# ML estimates for possibly hypothetical materials (not first-principles results)

ML-r2SCAN+rVV10 with HSE06 band edges predicts that iridium (001) deposited on lanthanum oxyorthosilicate (1̄01) (X1 oxyorthosilicate structure) has an n-type barrier height of 3.4 eV.
ML-r2SCAN+rVV10 with HSE06 band edges predicts that cobalt (0001) deposited on lanthanum scandate (010) (orthorhombic perovskite structure) has an n-type barrier height of 3.0 eV.
ML-r2SCAN+rVV10 with HSE06 band edges gives iridium (111) deposited on zinc metatitanate (101̄4) (ilmenite structure) an n-type barrier height of 1.8 eV.
ML-r2SCAN+rVV10 with HSE06 band edges predicts that iridium (001) deposited on barium fluoride (111) (fluorite structure) has an n-type barrier height of 4.2 eV.